CsLa5S8 (space group C2/m) was studied in ML-r²SCAN with spin–orbit coupling, where its k-linear spin-splitting coefficient of the valence band equals 0.0000 eV Å.

CsCd(NO2)3 (space group R3) was studied in ML-r²SCAN with spin–orbit coupling, where its k-linear spin-splitting coefficient of the valence band equals 0.0806 eV Å.

Within ML-r²SCAN with spin–orbit coupling, KBaYSnCl8 (space group C2/c) is found to have a k-linear spin-splitting coefficient of the valence band of 0.0000 eV Å.

C16H22SMn (space group P-1) was studied in ML-r²SCAN with spin–orbit coupling, where its k-linear spin-splitting coefficient of the valence band equals 0.0000 eV Å.

Cs2PoBr2Cl4 (space group I4/mmm) was studied in ML-r²SCAN with spin–orbit coupling, where its k-linear spin-splitting coefficient of the valence band equals 0.0000 eV Å.

Within ML-r²SCAN with spin–orbit coupling, Y3NF6 (space group P-1) is found to have a k-linear spin-splitting coefficient of the valence band of 0.0000 eV Å.

C11H22ClNO2 (space group Cc) was studied in ML-r²SCAN with spin–orbit coupling, where its k-linear spin-splitting coefficient of the valence band equals 0.0711 eV Å.

Within ML-r²SCAN with spin–orbit coupling, SiSnAuSe3 (space group P21/c) is found to have a k-linear spin-splitting coefficient of the valence band of 0.0000 eV Å.

NaRbZn2As2 (space group P-3m1) was studied in ML-r²SCAN with spin–orbit coupling, where its k-linear spin-splitting coefficient of the valence band equals 0.0000 eV Å.

triclinic BiTaO4 was studied in ML-r²SCAN with spin–orbit coupling, where its k-linear spin-splitting coefficient of the valence band equals 0.0000 eV Å.

Ca2AgYSe4 (space group P2/m) was studied in ML-r²SCAN with spin–orbit coupling, where its k-linear spin-splitting coefficient of the valence band equals 0.0000 eV Å.

Within ML-r²SCAN with spin–orbit coupling, LiAgF4 (space group I4/mcm) is found to have a k-linear spin-splitting coefficient of the valence band of 0.0000 eV Å.

Within ML-r²SCAN with spin–orbit coupling, CuScSb2S5 (space group Cmc21) is found to have a k-linear spin-splitting coefficient of the valence band of 0.0821 eV Å.

LiTlF2 (space group C2/m) was studied in ML-r²SCAN with spin–orbit coupling, where its k-linear spin-splitting coefficient of the valence band equals 0.0000 eV Å.

Within ML-r²SCAN with spin–orbit coupling, Li2Ca2US6 (space group C2/m) is found to have a k-linear spin-splitting coefficient of the valence band of 0.0000 eV Å.

Within ML-r²SCAN with spin–orbit coupling, Hg3ZrS2F6 (space group Cmmm) is found to have a k-linear spin-splitting coefficient of the valence band of 0.0000 eV Å.

Cs2LiPaS4 (space group P2/m) was studied in ML-r²SCAN with spin–orbit coupling, where its k-linear spin-splitting coefficient of the valence band equals 0.0000 eV Å.

AgYGeO4 (space group Pnma) was studied in ML-r²SCAN with spin–orbit coupling, where its k-linear spin-splitting coefficient of the valence band equals 0.0000 eV Å.

Within ML-r²SCAN with spin–orbit coupling, LiCdCl3 (space group Pm-3m) is found to have a k-linear spin-splitting coefficient of the valence band of 0.0000 eV Å.

MgAl2Te2S2 (space group C2) was studied in ML-r²SCAN with spin–orbit coupling, where its k-linear spin-splitting coefficient of the valence band equals 0.1892 eV Å.

Within ML-r²SCAN with spin–orbit coupling, F2H7N3S (space group P21/c) is found to have a k-linear spin-splitting coefficient of the valence band of 0.0000 eV Å.

Within ML-r²SCAN with spin–orbit coupling, C4H14N2O6S2Co (space group C2/c) is found to have a k-linear spin-splitting coefficient of the valence band of 0.0000 eV Å.

Within ML-r²SCAN with spin–orbit coupling, AgCuBr2 (space group C2/m) is found to have a k-linear spin-splitting coefficient of the valence band of 0.0000 eV Å.

KGa4O6Br (space group P6/mmm) was studied in ML-r²SCAN with spin–orbit coupling, where its k-linear spin-splitting coefficient of the valence band equals 0.0000 eV Å.

Within ML-r²SCAN with spin–orbit coupling, NaCuGeF9 (space group P21/c) is found to have a k-linear spin-splitting coefficient of the valence band of 0.0000 eV Å.

Within ML-r²SCAN with spin–orbit coupling, BaCaSiO4 (space group P21/m) is found to have a k-linear spin-splitting coefficient of the valence band of 0.0000 eV Å.

K4Ru2OBr10 (space group P-3) was studied in ML-r²SCAN with spin–orbit coupling, where its k-linear spin-splitting coefficient of the valence band equals 0.0000 eV Å.

Within ML-r²SCAN with spin–orbit coupling, RbSrCdCl5 (space group C2/c) is found to have a k-linear spin-splitting coefficient of the valence band of 0.0000 eV Å.

Within ML-r²SCAN with spin–orbit coupling, C12H14N4O8P2 (space group P-1) is found to have a k-linear spin-splitting coefficient of the valence band of 0.0000 eV Å.

Within ML-r²SCAN with spin–orbit coupling, KClThBr6 (space group P-31c) is found to have a k-linear spin-splitting coefficient of the valence band of 0.0000 eV Å.

LuYSi2O7 (space group C2) was studied in ML-r²SCAN with spin–orbit coupling, where its k-linear spin-splitting coefficient of the valence band equals 0.0931 eV Å.

Within ML-r²SCAN with spin–orbit coupling, Na2Ca2WO6 (space group C2/m) is found to have a k-linear spin-splitting coefficient of the valence band of 0.0000 eV Å.